ML-r2SCAN predicts that TiHoSbO6 [No. 149] has a static dielectric constant of 19.6.
ML-r2SCAN+rVV10 gives the Al(110)–WSSe monolayer (Se side down) interface a unrelaxed work of separation of 0.48 J/m².
ML-r2SCAN+rVV10 gives MoSi2(101) [I4/mmm]/ZrAl3(001) [I4/mmm] (remark: this method failed a lab check) a work of separation of 3.14 J/m².
ML-r2SCAN predicts that AgCo2Sc8 [No. 44] has a plasma frequency of 1.39 eV.
ML-r2SCAN gives the interface between AuLu and SiO2 (remark: a learned potential made the glass) a unrelaxed work of separation of 1.86 J/m².
ML-r2SCAN predicts that Ti7Zn16SiO32 [No. 12] (300 K) has an isotopically pure lattice thermal conductivity of 3.7 W/(m K).
ML-r2SCAN+U, with HSE06's ε∞ predicts that NaAsFeTaO6 [No. 146] has a static dielectric constant of 21.2.
ML-r2SCAN with HSE06 band edges predicts that a Ti-site vacancy (VTi) in TiZnO3 [No. 161] (remark: further charges may be stable) has a transition level above valence band (+1/0) of 1.32 eV.
an ML model of a learned potential predicts that non-crystalline Ge21.8Al14.6O59.8N3.8 has a density of 3.37 g/cm³.
ML-r2SCAN+rVV10 gives a bilayer of Ta2AgF12 (remark: this method failed a lab check) a work of separation of 0.259 J/m².
ML-r2SCAN+rVV10 predicts that a Sc2CaSr6O9(10-11) slab [No. 162] has a surface energy of 0.76 J/m².
ML-r2SCAN predicts that non-crystalline Al30.5Si4.7Sc3.9O60.9 (remark: a learned potential made the glass) has a predicted gap with tail states of 4.27 eV.
ML-r2SCAN+rVV10 with HSE06 band edges gives P63/mmc Tl(0001) on I4/mcm Ba3SiO5(112) (remark: this method failed a lab check) an electron barrier of 3.32 eV.
ML-r2SCAN gives a GaPd2Ge3(110) slab [No. 122] a surface energy of 0.80 J/m².
ML-r2SCAN gives a K2SrO4(112) slab [No. 128] an ionization energy of 2.51 eV.
ML-r2SCAN gives Zn2TiHf2Se [No. 12] a plasma frequency of 2.65 eV.
an ML model of a dielectric-dependent hybrid with spin–orbit coupling gives a β-Ga2O3/β-AlGaO3 heterostructure on a (010) β-Al0.5In0.5GaO3 substrate (remark: this method failed a lab check) a hole barrier from the first layer into the second of 0.02 eV.
ML-r2SCAN gives InY [No. 129] a formation energy of -0.54 eV per atom.
ML-r2SCAN+rVV10 with HSE06 band edges gives Au(111) [Fm-3m]/LaOS(110) [Cmce], coincidence cell 2 (remark: this method failed a lab check) an electron barrier of 2.23 eV.
ML-r2SCAN predicts that Lu4CaTlNaO8 [No. 13] has a shear modulus of 51 GPa.
ML-r2SCAN+rVV10 with HSE06 band edges gives YPtSb(110) [F-43m]/La2TiO5(001) [Pnma] a valence offset (film less substrate) of 4.07 eV.
ML-r2SCAN with HSE06 band edges predicts that a Cl-for-O substitution (ClO) in CaMgAsO4F [No. 15] (growth conditions most conducive to defect formation) (remark: further charges may be stable) has a formation energy with Fermi level in mid gap of 1.74 eV.
ML-r2SCAN+rVV10 with HSE06 band edges gives InAs(110) [F-43m]/CuBr(110) [F-43m] a valence offset (film less substrate) of 0.46 eV.
ML-r2SCAN predicts that a Zr2SiN4(110) slab [No. 11] has an ionization energy of 5.33 eV.
ML-HSE06 predicts that a Mg2CaSb2(0001) slab [No. 164] (from the bulk band edges) has an ionization energy of 3.83 eV.
ML-r2SCAN with HSE06 band edges gives an Y-for-Sr substitution (YSr) in NiSrF6 [No. 166] (remark: further charges may be stable) a transition level above valence band (+1/0) of 2.23 eV.
ML-r2SCAN predicts that GaZnLuSrO6 [No. 2] (remark: without LO-TO splitting) has a highest zone-center phonon of 780 cm⁻¹.
ML-r2SCAN predicts that Pu2IrCa3O9 [No. 12] has a hole mass of 2.98 m_e.
ML-r2SCAN predicts that Zn2Y3Ge3 [No. 63] has a plasma frequency of 2.53 eV.
an ML model of a dielectric-dependent hybrid with spin–orbit coupling gives SrSnO3/La0.5Bi0.5In0.5Y0.5O3 on Ca0.5Pb0.5HfO3(001) (remark: this method failed a lab check) an electron barrier from the first layer into the second of 1.35 eV.
ML-r2SCAN with HSE06's shift gives non-crystalline Ta26Al3.6O70.4 (remark: a learned potential made the glass; this method failed a lab check) a predicted Tauc gap of 4.71 eV.
ML-r2SCAN predicts that amorphous SiO2/HfO2 with an oxide layer of 50% Li and 50% Sc (remark: a learned potential made the glass; this method failed a lab check; the HfO2 is largely crystalline) has a threshold shift of -0.590 V.